Estimates for ideal, clean interfaces

Cmcm LaRh(010) on Fd-3m ScNi2(111) was studied in ML-r²SCAN+rVV10, where its work of separation equals 2.7 J/m². a ScRh3(110)/CaF2(111) stack was studied in ML-r²SCAN+rVV10 (remark: this method failed a lab check: work of separation), where its work of separation equals 0.73 J/m². a cubic GeTe(100)/ZnSnAs2(100) stack was studied in ML-r²SCAN+rVV10, where its work of separation equals 0.83 J/m². Within ML-r²SCAN+rVV10, a TaN(10-11) (P-6m2)/ScPt3(111) stack is found to have a work of separation of 4.62 J/m². Within ML-r²SCAN+rVV10, a Pd2Si(0001)/Ca3AsN(110) stack (remark: this method failed a lab check: work of separation) is found to have a work of separation of 1.52 J/m². Within ML-r²SCAN+rVV10, a Cd(0001)/ScB2(10−11) (aluminium diboride type) stack (remark: this method has passed no lab check, and failed one on pairs that react) is found to have a work of separation of 1.56 J/m². Within ML-r²SCAN+rVV10, an Au(110)/YCuS2(100) stack (remark: this method failed a lab check: work of separation) is found to have a work of separation of 1.05 J/m². a Ni3Si(100)/TaAs2(20-1) stack was studied in ML-r²SCAN+rVV10, where its work of separation equals 3.57 J/m². Within ML-r²SCAN+rVV10, an Ir2P(100)/LaMg(100) stack is found to have a work of separation of 4.43 J/m². Within ML-r²SCAN+rVV10, an Au(100)/BaZnO2(10-10) stack (remark: this method failed a lab check: work of separation) is found to have a work of separation of 1.16 J/m². a ZrAl3(101)/Ti2O(01-11) stack was studied in ML-r²SCAN+rVV10, where its work of separation equals 2.64 J/m². a Hf3Te2(001)/Cu3TaS4(100) stack was studied in ML-r²SCAN+rVV10 (remark: this method failed a lab check: work of separation), where its work of separation equals 0.68 J/m². Within ML-r²SCAN+rVV10, a Ru2B3(10-12)/BaPdS2(010) stack (remark: this method failed a lab check: work of separation) is found to have a work of separation of 1.62 J/m². Within ML-r²SCAN+rVV10, an YFeO3(100)/cubic ZnS(110) stack is found to have a work of separation of 1.2 J/m². C2/m Nb2Se(001) on P-3m1 TiS2(0001) was studied in ML-r²SCAN+rVV10 (remark: this method failed a lab check: work of separation), where its work of separation equals 0.91 J/m². Within ML-r²SCAN+rVV10, a TiB2(0001)/Hf2Ge(211) stack is found to have a work of separation of 4.94 J/m². a Ge(110)/SiSe2(010) stack was studied in ML-r²SCAN+rVV10, where its work of separation equals 0.18 J/m². Within ML-r²SCAN+rVV10, a TaP(101)/MgAu(111) stack is found to have a work of separation of 2.21 J/m². Within ML-r²SCAN+rVV10, a LaPt2(111)/Tm2O2S(0001) stack (remark: this method failed a lab check: work of separation) is found to have a work of separation of 1.67 J/m². Within ML-r²SCAN+rVV10, a NbGa3(112)/SnS(100) stack (remark: this method failed a lab check: work of separation) is found to have a work of separation of 0.69 J/m². a Sb(0001)/MoB(112) (α-MoB type) stack was studied in ML-r²SCAN+rVV10 (remark: this method has passed no lab check, and failed one on pairs that react), where its work of separation equals 1.25 J/m². Within ML-r²SCAN+rVV10, Pbcn Mo2C(010) on Fm-3m Rh(111) is found to have a work of separation of 5.12 J/m². Cmcm Fe3Al2Si4(010) on Pm-3m Sc3InN(110) was studied in ML-r²SCAN+rVV10, where its work of separation equals 2.85 J/m². Within ML-r²SCAN+rVV10, an Ir(110)/ZrTe(11-20) stack is found to have a work of separation of 3.9 J/m². P42/mnm MoO2(100) on P4/nmm CuMnAs(100) was studied in ML-r²SCAN+rVV10, where its work of separation equals 1.3 J/m². a Co(0001)/MoO2(010) (tugarinovite type) stack was studied in ML-r²SCAN+rVV10 (remark: this method has passed no lab check, and failed one on pairs that react), where its work of separation equals 2 J/m². Within ML-r²SCAN+rVV10, I4/m Ta4N5(001) on P42/mcm AgTaF6(001) (remark: this method failed a lab check: work of separation) is found to have a work of separation of 1.4 J/m². Within ML-r²SCAN+rVV10, P6/mmm NbAu2(11-20) on P63/mcm Hf5Ge3(10-10) is found to have a work of separation of 4.28 J/m². a Mo3Al2C(100)/PdCoO2(01-15) stack was studied in ML-r²SCAN+rVV10, where its work of separation equals 4.03 J/m². an YCu5(10-10)/Lu(10-11) stack was studied in ML-r²SCAN+rVV10, where its work of separation equals 3.08 J/m². Within ML-r²SCAN+rVV10, Fm-3m Al(110) on Fm-3m LaMg3(110) is found to have a work of separation of 1.9 J/m². Within ML-r²SCAN+rVV10, a Ru(0001)/Mg(0001) stack is found to have a work of separation of 3.03 J/m².